Estimates only: a machine-learned model predicted what each named method would give, and no value below is a calculation or measurement. Some random noise has been added.

The ML-HSE06 data give the defect-pair binding energy for a defect pair in Ge with Ag on the Ge sublattice next to an extra F atom between lattice sites (remark: all defects neutral) as about 0.9 eV.
Estimated pair binding energy (neutral charge states, negative if unbound) for substitutional Ge on the In site and a single Pd interstitial side by side in InGaAs2 (ML-HSE06): 0.5 eV.
Next is Si (Fd-3m) containing one Mn atom in an interstitial position and the Sb-on-Si substitution as nearest neighbours (remark: all defects neutral), where ML-HSE06 puts the binding energy at about 0.5 eV.
The ML-r2SCAN+rVV10 functional places the interfacial work of separation (both surfaces relaxed, impurity retained by the one that binds it more strongly) for the Au(001)-on-Y2SiO5(-111) (X2 oxyorthosilicate structure) interface carrying C at 1/4 monolayer coverage (remark: this method failed a lab check: a work of adhesion's change between two substrates) at 0.5 J/m2.
For rock salt-type TaN(001) covered first with 4.2 S atoms per square nanometre and then with Mo(110) (remark: not checked against measurements), ML-r2SCAN gives the relaxed separation energy per unit area as 1.32 J/m².
